Estimates from a network trained on simulations (not simulated directly):

Fr₂ThI₆ [Fm-3m, No. 225]; ML-HSE06 hybrid DFT; estimated min. direct gap (incl. SOC): 3.76 eV
Ba$_{2}$CdZnO$_{2}$Te$_{2}$ [#156]; ML-r2SCAN+rVV10; estimated min. direct gap (incl. SOC): 1.87 eV
NaKSn$_{2}$Sb$_{2}$ [#156]; ML-HSE06 hybrid DFT; estimated min. direct gap (incl. SOC): 0.62 eV
C$_{12}$H$_{24}$IAgO$_{6}$ [#148]; ML-HSE06 hybrid DFT; estimated min. direct gap (incl. SOC): 5.07 eV
Ag$_{2}$SnSiTe$_{4}$ [#42]; ML-r2SCAN+rVV10; estimated min. direct gap (incl. SOC): 0.52 eV
K$_{2}$LiAlAs$_{2}$ [#72]; ML-HSE06 hybrid DFT; estimated min. direct gap (incl. SOC): 2.36 eV
AgBiOS [#156]; ML-HSE06 hybrid DFT; estimated min. direct gap (incl. SOC): 1.69 eV
Ag6CeO4(SeO4) [I41/amd]; ML-HSE06 hybrid DFT; estimated min. direct gap (incl. SOC): 0.86 eV
AgSrF3 [Pm-3m]; ML-GW (G0W0@r2SCAN); estimated min. direct gap (incl. SOC): 5.59 eV
Ba$_{2}$FeV$_{3}$O$_{11}$ [#14]; ML-r2SCAN meta-GGA; estimated min. direct gap (incl. SOC): 2.31 eV
IrSiP [#14]; ML-HSE06 hybrid DFT; estimated min. direct gap (incl. SOC): 1.32 eV
Be$_{10}$TlAuF$_{12}$ [#4]; ML-r2SCAN meta-GGA; estimated min. direct gap (incl. SOC): 2.00 eV